At the ML-r²SCAN level, Sr₈ScV₃O₁₆ in P1̄ shows a total (electronic + ionic) dielectric constant of 44.
At the ML-r2SCAN+U and HSE06 level, Y₂SbH₃ in C2/m shows a total (electronic + ionic) dielectric constant of 21.
According to ML-r²SCAN, Ba₂Er(CO₃)₃F in P2₁/m has a total (electronic + ionic) dielectric constant of 9.
According to ML-r2SCAN and r2SCAN+rVV10, Ba₄Sr₂Hg₃Ge₃Te₁₂ in Pm has a total (electronic + ionic) dielectric constant of 20.
According to ML-r²SCAN, Ca₈As₄SeS in P6̄c2 has a total (electronic + ionic) dielectric constant of 18.
According to ML-r²SCAN, SrCa₂MoO₆ in P1̄ has a total (electronic + ionic) dielectric constant of 18.
At the ML-r2SCAN and r2SCAN+rVV10 level, SrZnSnPdO₆ in P4₂/nmc shows a total (electronic + ionic) dielectric constant of 15.
According to ML-r²SCAN, SrCuTbSe2Te in Cmcm has a total (electronic + ionic) dielectric constant of 15.
At the ML-r²SCAN level, Sr₁₈MnTi₆Ge₂O₃₆ in Fmmm shows a total (electronic + ionic) dielectric constant of 39.
At the ML-r²SCAN level, CaF₂ in Fm3̄m shows a total (electronic + ionic) dielectric constant of 7.
At the ML-r²SCAN level, K₂ScSi₄O₁₀F in I4/m shows a total (electronic + ionic) dielectric constant of 6.4.
At the ML-r2SCAN and HSE06 level, RbCu(CO₃)F in Pmc2₁ shows a total (electronic + ionic) dielectric constant of 6.0.
According to ML-HSE, Ba₂Bi₂O₅ in R3̄c has a total (electronic + ionic) dielectric constant of 24.
According to ML-r²SCAN, C7H8N2O3S in P-1 has a total (electronic + ionic) dielectric constant of 4.3.
At the ML-r²SCAN level, ScTiTaO₆ in P4₂nm shows a total (electronic + ionic) dielectric constant of 63.
At the ML-r2SCAN+U+rVV10 and HSE06 level, CdNiPuO₆ in P2₁ shows a total (electronic + ionic) dielectric constant of 14.
According to ML-r2SCAN and r2SCAN+rVV10, GeSi₂S₆ in R3 has a total (electronic + ionic) dielectric constant of 8.
At the ML-r2SCAN+U and HSE06 level, Bi₁₀PdPtSe₁₆ in P1̄ shows a total (electronic + ionic) dielectric constant of 55.
According to ML-r²SCAN, AgCuFe₂O₄ in P6̄m2 has a total (electronic + ionic) dielectric constant of 15.
According to ML-r2SCAN and r2SCAN+rVV10, CsLi₂MgAlSe₄ in C2/m has a total (electronic + ionic) dielectric constant of 8.
According to ML-r²SCAN, LiTaSiO₅ in P2₁/c has a total (electronic + ionic) dielectric constant of 14.
At the ML-r2SCAN and r2SCAN+rVV10 level, CsGeSe₃ in P1̄ shows a total (electronic + ionic) dielectric constant of 8.
At the ML-r²SCAN level, CaSeO₃ in Pnma shows a total (electronic + ionic) dielectric constant of 9.
According to ML-r²SCAN, Tl₃LuV₂O₈ in P3̄m1 has a total (electronic + ionic) dielectric constant of 30.